Estimated by a model fitted to DFT

ZnCN2 (110) [I-42d] with an YAg (111) [Pm-3m] overlayer was studied in ML-r2SCAN+rVV10 (remark: this method failed a lab check: work of separation), where its ideal work of separation equals 1.53 J/m².

P4/nmm InBi(001) on P-421m BaS3(001) was studied in ML-r2SCAN+rVV10 (remark: this method failed a lab check: work of separation), where its ideal work of separation equals 0.39 J/m².

Fd-3m LaMg2(111) on Pm-3m LaPd3(110) was studied in ML-r2SCAN+rVV10, where its ideal work of separation equals 3.04 J/m².

Within ML-r2SCAN+rVV10, Ni3Si (111) [Pm-3m] with a CoSi2 (111) [Fm-3m] overlayer is found to have an ideal work of separation of 3.52 J/m².

LaMg (110) [Pm-3m] with a Ni5Ge3 (100) [C2] overlayer was studied in ML-r2SCAN+rVV10, where its ideal work of separation equals 3.09 J/m².

P63/mmc Lu(10-11) on I4/mcm Hf2Ge(101) was studied in ML-r2SCAN+rVV10, where its ideal work of separation equals 2.97 J/m².

TaB (001) [Cmcm] with a Ti2GaC (10-10) [P6_3/mmc] overlayer was studied in ML-r2SCAN+rVV10, where its ideal work of separation equals 3.06 J/m².

YPt2 (110) [Fd-3m] with a NiAs (10-10) [P6_3/mmc] overlayer was studied in ML-r2SCAN+rVV10, where its ideal work of separation equals 2.2 J/m².